{"compound": "Pm-3m CuAu3(100) on Pnma NdScO3(101)", "method": "ML-r2SCAN+rVV10", "remark": "this method failed a lab check", "work of interfacial separation [J m⁻²]": 1.5}